Estimates, from a fitted model

For each compound: ML-estimated band gap [eV]; ML-estimated polycrystalline bulk modulus [gigapascals]; ML-estimated atomic volume Ω [Å³]; ML-estimated enthalpy of formation [eV atom⁻¹]
bismuth diselenide | 0.72 34.5 27.4 -0.26
Al0.42Ga0.58As | 1.96 76 22.6 -0.51
SnS1.6Se0.4 | 1.91 31.7 23.4 -0.52
Ga0.97Tl0.03BO3 [No. 167] | 5.50 193 8.63 -2.47
Ag3BrSe | 0.83 44.3 22.9 -0.25
BaZrS2.4Se0.6 | 1.64 67 25.6 -2.07
AsH6PrC2S2O2 | 3.10 18.7 13.71 -0.85
Br3CsZr | 0.90 19.0 32.7 -1.77
Ba1.95As0.05YOsO6 | 1.35 146 14.51 -2.78
Ca2.92Dy1.08Bi3 | 0.25 42.8 31.4 -1.02
MgI1.8Cl0.2 | 5.05 18.5 33.3 -1.36
La5Zn0.633Ni5.697S7O4 | 0.79 99 16.72 -1.93
BeCs2K5Sb3 | 1.21 14.4 40.4 -0.50
PbCl0.4I1.6 | 2.63 17.7 38.3 -0.73
Ca5O12Sn3 | 4.78 141 12.85 -2.76
Cs4S4Si | 3.56 16.3 35.2 -1.42
B3CaKO6 | 6.06 46.1 12.27 -2.83
Hg0.03Zn0.97Se | 2.38 63 22.8 -0.83
Mn0.94Bi0.06O | 3.34 139 11.58 -1.93
Si0.9C0.1O2 | 8.30 49.5 12.85 -2.96
Ga2HgTe4 | 1.30 32.2 31.0 -0.38
In2KSbTe2 | 0.96 20.6 35.4 -0.57
BiFeO9Te3 | 2.43 56 14.87 -1.26
K0.92Tl0.08Cl | 6.64 17.4 31.9 -2.13